Calculated results with some random noise added

approximate HSE06 run on monoclinic HfO2, nearest-neighbor pair of a H atom at an interstitial site and Nb in place of one Hf atom finished: transition level above valence band (-1/-2) = 4.65 eV
approximate HSE06 run on bixbyite In2O3, Mo_In-V_In complex (remark: the host may rearrange around Mo_In–v_In(+3)) finished: thermodynamic +3/0 level above the valence band = 0.95 eV
approximate HSE06 run on crystalline InGaZnO4, with Ga and Zn ordered in rows, Al on Zn's site next to Sn on Ga's site (remark: at or just beyond a band edge in HSE06) finished: ε(+2/0) − E_V = 3.18 eV
approximate HSE06 run on β-Ga2O3, Be_Ga-Be_Ga pair finished: E(-1/-2) − E_VBM = 1.36 eV
approximate HSE06 run on wurtzite GaN, nearest-neighbor pair of a H atom at an interstitial site and a V_Ga vacancy finished: -1/-2 level relative to the VBM = 1.7 eV
approximate HSE06 run on Si-I, Si interstitial paired with P substituting for Si at nearest-neighbour distance (remark: the host may rearrange around P_Si–Si_i(+3); P_Si–Si_i(+1) has rearranged away from the named sites; at or just beyond a band edge in HSE06) finished: energy of the +3/+1 transition above the valence band top = 0.44 eV
approximate HSE06 run on zinc-blende ZnS, vacancy on the Zn sublattice adjacent to a single S vacancy (remark: the host may rearrange around v_S–v_Zn(+2)) finished: +2/0 level, VBM-referenced = 0.08 eV
approximate HSE06 run on anatase TiO2, single Mg atom replacing Ti with Y substituting for Ti as its nearest neighbour (remark: the host may rearrange around Mg_Ti–Y_Ti(0)) finished: energy of the 0/-1 transition above the valence band top = 1.13 eV